Calculated results with some random noise added

alpha-quartz SiO2 in P3221, vacancy of Si next to interstitial H
functional: approximate HSE06
binding energy (positive if they attract) (Fermi level at the valence band's top): 1.86 eV

2H-MoS2, Mo-site vacancy
functional: approximate HSE06
transition level above valence band (0/-1): 0.04 eV

beta-Ga2O3 in C2/m, Li on Ga's site next to interstitial Li
functional: approximate HSE06
transition level above valence band (+1/0): 1 eV

Si, Bi–Te defect pair (Bi_Si–Te_Si)
functional: approximate HSE06
binding energy (positive if they attract) (Fermi level at mid-gap): -0.14 eV

ZnTe, P–vacancy defect pair (P_Te–V_Te)
functional: approximate HSE06
remark: P_Te–v_Te can rearrange into a lower defect; v_Te can rearrange into a lower defect
binding energy (positive if they attract) (Fermi level at mid-gap): 0.9 eV

4H-SiC, B–Be defect pair (B_Si–Be_Si)
functional: approximate HSE06
binding energy (positive if they attract) (B_Si(-1) + Be_Si(-1) → B_Si–Be_Si(-2)): -0.04 eV

tungstenite (WS2) in P6_3/mmc, #194, tungsten divacancy (V_W–V_W)
functional: approximate HSE06
remark: v_W–v_W(-2) may not be converged
binding energy (positive if they attract) (v_W(-1) + v_W(-1) → v_W–v_W(-2)): 2.09 eV

α-Al2O3 in R-3c, #167, Ge–H defect pair (Ge_Al–H_i)
functional: approximate HSE06
transition level above valence band (+2/0): 4.2 eV

ZnO, Br interstitial migration, 1+ charge state
functional: approximate HSE06
remark: In r2SCAN a form with the displaced host atom further from the guest, or the host further rearranged, lies up to 0.2 eV below the lowest compact form
migration barrier (within the (0 0 1) plane): 0.8 eV

orthorhombic YF3, P interstitial migration, 1- charge state
functional: approximate HSE06
migration barrier (along [0 1 0]): 1.23 eV

MgO, Na–H defect pair (Na_Mg–H_i)
functional: approximate HSE06
binding energy (positive if they attract) (between neutral defects): 6.19 eV

bixbyite In2O3, Mg–Ti defect pair (Mg_In–Ti_In)
functional: approximate HSE06
remark: the host may rearrange around Mg_In–Ti_In(+2); the host may rearrange around Mg_In(+1)
binding energy (positive if they attract) (Mg_In(+1) + Ti_In(+1) → Mg_In–Ti_In(+2)): 0.37 eV

HfSiO4 in I41/amd, interstitial H next to interstitial H
functional: approximate HSE06
binding energy (positive if they attract) (H_i(+1) + H_i(+1) → H_i–H_i(+2)): -0.15 eV

orthorhombic HfO2 in Pca2_1, #29, Si–O defect pair (Si_Hf–O_i)
functional: approximate HSE06
remark: some electrons of Si_Hf–O_i(-4) may be the host's own
binding energy (positive if they attract) (Si_Hf(-2) + O_i(-2) → Si_Hf–O_i(-4)): 0.41 eV

GaN, C–F defect pair (C_N–F_N)
functional: approximate HSE06
binding energy (positive if they attract) (Fermi level at mid-gap): 0.73 eV

GaSb, Zn–H defect pair (Zn_Ga–H_i)
functional: approximate HSE06
binding energy (positive if they attract) (between neutral defects): 1.47 eV

AlN, Hf–O defect pair (Hf_Al–O_N)
functional: approximate HSE06
transition level above valence band (+1/0): 4.38 eV

beta-Si3N4, B–C defect pair (B_Si–C_Si)
functional: approximate HSE06
transition level above valence band (0/-1): 1.47 eV

ZrSiO4 in I41/amd, F on O's site next to N on O's site
functional: approximate HSE06
binding energy (positive if they attract) (F_O(+1) + N_O(+1) → F_O–N_O(+2)): -0.6 eV

ZnSe, N–N defect pair (N_Se–N_Se)
functional: approximate HSE06
remark: the host may rearrange around N_Se–N_Se(+2)
binding energy (positive if they attract) (N_Se(-1) + N_Se(-1) + 4 h⁺ → N_Se–N_Se(+2)): 3.22 eV

InP, Si–vacancy defect pair (Si_In–V_In)
functional: approximate HSE06
remark: Si_In–v_In(+1) can rearrange into a lower defect; the host may rearrange around Si_In–v_In(+1); Si_In–v_In can rearrange into a lower defect; v_In(0) can rearrange into a lower defect; the host may rearrange around v_In(0); v_In can rearrange into a lower defect
binding energy (positive if they attract) (Si_In(+1) + v_In(0) → Si_In–v_In(+1)): 0.13 eV

A-La2O3, Si–Sr defect pair (Si_La–Sr_La)
functional: approximate HSE06
binding energy (positive if they attract) (between neutral defects): 4.85 eV

rutile SnO2, vacancy–H defect pair (V_Sn–H_i)
functional: approximate HSE06
remark: v_Sn–H_i can rearrange into a lower defect; v_Sn(-4) may not be converged; v_Sn can rearrange into a lower defect
binding energy (positive if they attract) (v_Sn(-4) + H_i(+1) → v_Sn–H_i(-3)): 3.42 eV

zinc-blende BAs, Li interstitial migration, 1+ charge state
functional: approximate r2SCAN
migration barrier (in all three dimensions): 0.88 eV

rutile GeO2 in P42/mnm, vacancy of Ge next to interstitial H
functional: approximate HSE06
remark: v_Ge–H_i can rearrange into a lower defect
transition level above valence band (-2/-3): 1.85 eV

monoclinic ZrO2, Cl interstitial migration, 1+ charge state
functional: approximate r2SCAN
remark: The r2SCAN search in 96 sites also met a path whose top is at only about 1.2 eV
migration barrier (within the (1 0 0) plane): 1.47 eV

zinc-blende CdTe in F-43m, Cl on Te's site next to In on Cd's site
functional: approximate HSE06
binding energy (positive if they attract) (Cl_Te(+1) + In_Cd(+1) + 2 e⁻ → Cl_Te–In_Cd(0)): 0.67 eV

cubic CaF2, La–F defect pair (La_Ca–F_i)
functional: approximate HSE06
remark: the host may rearrange around La_Ca–F_i(-2); the host may rearrange around La_Ca(-1)
binding energy (positive if they attract) (La_Ca(-1) + F_i(-1) → La_Ca–F_i(-2)): -0.07 eV

sinoite (Si2N2O), N–O defect pair (N_O–O_N)
functional: approximate HSE06
transition level above valence band (0/-2): 4.95 eV

h-BN, N–vacancy defect pair (N_B–V_B)
functional: approximate HSE06
remark: the host may rearrange around N_B–v_B(-3); N_B–v_B(-3) may not be converged; v_B(-3) may not be converged; v_B can rearrange into a lower defect
binding energy (positive if they attract) (N_B(0) + v_B(-3) → N_B–v_B(-3)): 1.3 eV

monoclinic ordered Hf0.5Zr0.5O2 in Pc, #7, N–vacancy defect pair (N_O–V_O), ordered arrangement of the alloy atoms
functional: approximate HSE06
remark: N_O–v_O(+5) may not be converged; a level of N_O–v_O may be missing
transition level above valence band (+5/+3): 1.66 eV

2H-WSe2, P-on-Se substitution
functional: approximate HSE06
transition level above valence band (0/-1): 0.32 eV